Estimated by a model fitted to DFT

Calculations on trigonal GaPO4(0001) covered by rhombohedral Ga2O3(0001) with ML-predicted r²SCAN+rVV10 yield a work of interfacial separation of 2.7 J/m^2.
Calculations on face-centered cubic Ni(110) covered by A15 Nb3Au(110) with ML-predicted r²SCAN+rVV10 yield a work of interfacial separation of 4.95 J/m^2.
Calculations on I4/mmm Sr4P2O(101) on Fm-3m KCl(100) with ML-predicted r²SCAN+rVV10 yield a work of interfacial separation of 0.47 J/m^2.
Calculations on cubic Ca3BiN(110) covered by cubic MgAu(110) with ML-predicted r²SCAN+rVV10 (remark: this method failed a lab check: work of separation) yield a work of interfacial separation of 0.81 J/m^2.
With ML-predicted r²SCAN+rVV10, we obtain for tetragonal ZnF2(110) covered by orthorhombic NiGe(101) (remark: this method failed a lab check: work of separation) a work of interfacial separation of 0.55 J/m^2.
With ML-predicted r²SCAN+rVV10, we obtain for monoclinic Pt3Si(110) covered by tetragonal TiAl(001) a work of interfacial separation of 5.24 J/m^2.
With ML-predicted r²SCAN+rVV10, we obtain for tetragonal SrGa4(112) covered by cubic SrMg(110) a work of interfacial separation of 1.41 J/m^2.
With ML-predicted r²SCAN+rVV10, we obtain for fcc Pt(111) covered by tetragonal VNi3(001) a work of interfacial separation of 5.82 J/m^2.
With ML-predicted r²SCAN+rVV10, we obtain for CoAl(110) deposited on KBr(001) (rock salt type) (remark: this method failed a lab check: a work of adhesion's change between two substrates) a work of separation (WoS) of 0.33 J/m^2.
Calculations on cubic MgTe2(100) covered by CaFe2O4-type SrIn2O4(001) with ML-predicted r²SCAN+rVV10 yield a work of interfacial separation of 0.96 J/m^2.
Calculations on tetragonal Dy2O2Te(101) covered by tetragonal Mo3B2(100) with ML-predicted r²SCAN+rVV10 (remark: this method failed a lab check: work of separation) yield a work of interfacial separation of 2.02 J/m^2.
With ML-predicted r²SCAN+rVV10, we obtain for cubic LuNiSb(110) covered by tetragonal HfO2(100) a work of interfacial separation of 2.09 J/m^2.